Surrogate-model predictions (not simulated directly)

With ML-r²SCAN with HSE06 band edges, we obtain for ErH₂ deposited on O-terminated diamond (100) (remark: this method failed a lab check; 4f levels left out) an electron barrier of 4.00 eV.
With ML-r²SCANh, we obtain for NaNdMo2O8 (space group I-4) an electronic permittivity of 3.70.
Calculations on C_Se in ordered Cd₀.₅Mg₀.₅Se (space group Cm, monoclinic) with ML-r²SCAN+rVV10 with HSE06 band edges (remark: further charges may be stable) yield a transition level above valence band (0/-1) of 1.16 eV.
Calculations on Pb(001) on LiTaO3(10−10) (lithium niobate structure) with ML-r²SCAN+rVV10 with HSE06 band edges yield an electron barrier of 1.11 eV.